amorphous Ge55Mg45 oxide by ML-DFT-HSE06 (remark: a learned potential made the glass) → predicted E_g (with band tails) 4.55 eV
InY2As (Cmcm) by ML-r2SCAN+rVV10 → formation enthalpy -1.20 eV per atom
TiN(100)–ML HfSe2 interface by ML-r2SCAN+rVV10 with HSE06 band edges (remark: this method failed a lab check) → Schottky barrier Φ_n 0.14 eV
Ba2Au3Ge5 (Ibam) by ML-DFT-r2SCAN → bulk modulus B_0 71 GPa
Sm3AlAs2PdS6 (Cmc21) by ML-DFT-HSE06 (remark: 4f levels left out) → predicted band gap 1.22 eV
chalcopyrite BeGeP2, Ag interstitial defect (Ag(i)), at the defect's most favorable μ limit by ML-r2SCAN with HSE06 band edges (remark: further charges may be stable) → formation energy ΔE_f with the Fermi level at the center of the bandgap 2.93 eV
Ga2AuHf2(110) surface (P4/mbm) by ML-DFT-r2SCAN → surface energy σ 1.87 J/m²
In5Ir6Mg (Cmmm) by ML-DFT-r2SCAN → ħω_p 5.02 eV
non-crystalline Si–As–Sb–Te (18 at.% Si, 58 at.% As, 16 at.% Sb and 8 at.% Te) by ML-r2SCAN+D3 (remark: a learned potential made the glass) → predicted bandgap without tail states 1.25 eV
NiGeSi2Te7 (P1) by ML-r2SCAN+U → bulk modulus B_0 22.1 GPa
ordered Sn0.5Ge0.5Se2(101) surface (P-42c) by ML-DFT-r2SCAN → surface energy σ 0.29 J/m²
Ga2Zn3O7 (Cmc21) by ML-r2SCAN+U → m_h* 5.2 m_e
Ag4Ba3(001) surface (C2/m) by ML-DFT-r2SCAN → meta-GGA (r2SCAN) adsorption energy for *S -2.63 eV
V(110) on Hf-ended HfB2(0001) (aluminium diboride structure) by ML-r2SCAN+rVV10 (remark: this method failed a lab check) → interface separation energy 4.78 J/m²
Pt(K) alloy at 500 K by ML-DFT-r2SCAN → ΔG_seg (bulk → GB) -1.33 eV
ABW-type AlRbSiO4, O-site vacancy (VO) by ML-r2SCAN with HSE06 band edges (remark: further charges may be stable) → (+/0) CTL above the VBM 2.54 eV
iron dicarbide (FeC2) (P-6m2) by ML-DFT-r2SCAN → electron-phonon resistivity at 300 K 20.1 μΩ·cm
monolayer GaTe on CoSi2(111) by ML-r2SCAN+rVV10 with HSE06 band edges (remark: this method failed a lab check) → Schottky barrier Φ_n 1.27 eV
non-crystalline SiKZrOx (Si:K:Zr = 77:17:6) by ML-DFT-r2SCAN (remark: a learned potential made the glass) → static relative permittivity 5.29
UMg12Nd4B7 (P1) by ML-DFT-r2SCAN → bulk modulus B_0 53 GPa
NpInNa2Cl6 (P-4) by ML-DFT-HSE06 → predicted band gap 3.60 eV
non-crystalline Si-Y-La-O-N (cation ratio Si:Y:La = 45:29:26, N/(N+O) = 0.2) by an ML model of a learned potential → mass density ρ_m 4.57 g/cc
Ga5RhTi6 (Immm) by ML-DFT-r2SCAN → bulk modulus B_0 134 GPa
MgAg2SiSe4 (I-42m) by ML-DFT-r2SCAN (remark: without LO-TO splitting) → highest Γ-point phonon frequency 405 cm⁻¹
NaCuMoO5H (Pnma) by ML-DFT-HSE06 → predicted band gap 3.90 eV
CrSbSe(100) surface (P213), from the bulk band edges by ML-r2SCAN+rVV10 → E_vac − E_VBM 5.05 eV
SrTiO3/CaHf0.25Sn0.75O3 on Ca0.5Pb0.5Sn0.5Ti0.5O3(001) by an ML model of a dielectric-dependent hybrid + spin-orbit coupling (remark: this method failed a lab check) → E_v(SrTiO3) - E_v(CaHf0.25Sn0.75O3) 0.98 eV
Au3Sc3S4 (I-43d), temperature: 300 K by ML-r2SCAN+rVV10 → κ_lat without phonon-isotope scattering 0.91 W m⁻¹ K⁻¹
vanadium monoarsenide (VAs) (Cmcm), one arsenic and one vanadium atom with their lattice sites swapped, charge: 0 by ML-DFT-r2SCAN → close anti-site pair energy 6.10 eV
Pd2TlO3 (R-3m), temperature: 300 K by ML-DFT-r2SCAN → κ_lat without phonon-isotope scattering 5.8 W m⁻¹ K⁻¹
non-crystalline ScMgSiOx (Sc:Mg:Si = 77:18:5) by ML-DFT-r2SCAN (remark: a learned potential made the glass) → ΔE_form -3.38 eV per atom
non-crystalline Te0.66Nb0.34Ox by ML-DFT-r2SCAN (remark: a learned potential made the glass) → static relative permittivity 26.1